Estimates, from a fitted model

# ML-estimated formation energy [eV atom⁻¹]; ML-estimated Debye characteristic temperature [K]; ML-estimated volume per atom [Å³]; ML-estimated room-temperature thermal conductivity [W/(m K)]
FeIr<sub>3</sub> is -0.07, 372, 13.65, 34.7
InCl3 is -1.4, 166, 26.5, 1.69
Gd<sub>5</sub>Mg<sub>22.8</sub>Sn<sub>1.2</sub> is -0.16, 280, 24.8, 7.3
Ba<sub>3</sub>La<sub>4</sub>FeSiO<sub>12</sub> is -3.3, 351, 15.73, 1.58
ScLuO<sub>3</sub> is -3.9, 492, 12.04, 3.33
FeSnIr2 (Fm-3m) is -0.19, 253, 15.07, 28.4
Zr<sub>3</sub>As<sub>2</sub> is -1.2, 315, 19.68, 4.43
GdAgCl<sub>4</sub> is -2.0, 179, 24.6, 0.71